A fitted model's guesses for real and hypothetical materials (not simulated directly):

With ML-r2SCAN+U, we obtain for ScTiSb2C2O9 in P21/c a hydrostatic bulk modulus of 53 GPa.